Surrogate-model predictions for known or invented materials:

BaSrCa4Te6 (P-3m1)
functional: ML-r2SCAN+rVV10
electron effective mass: 0.4 m_e

TiSi2(111) (C54 structure)/Cu(001) interface
functional: ML-r2SCAN+rVV10
remark: this method failed a lab check
ideal work of separation: 2.9 J/m2

TlKS (C2/m)
functional: ML-r2SCAN
B_0: 17 GPa

Ba3GeP2O9 (P-3m1)
functional: ML-HSE06
electronic dielectric constant: 3.9

Ti2Ta2AlC3 (P63mc)
functional: ML-r2SCAN, quasi-harmonic to first order
r²SCAN orientation-averaged coefficient of linear thermal expansion at 300 K: 6 10⁻⁶/K

Ca12Sn6Al (Im-3)
functional: ML-r2SCAN
B_0: 31 GPa

Mg3Mo2O9 (Pnma), Mg_Mo–Mo_Mg double antisite, charge: 0
functional: ML-r2SCAN
defect formation energy E_form of a closely spaced antisite pair: 5.1 eV

amorphous SiO2/HfO2 interface with 3.6×10¹⁴ cations per cm² (50% Ge, 50% Ca) added as an oxide layer
functional: ML-r2SCAN
remark: a learned potential made the glass; this method failed a lab check; the HfO2 is largely crystalline
threshold voltage shift ΔV_th: -0.47 V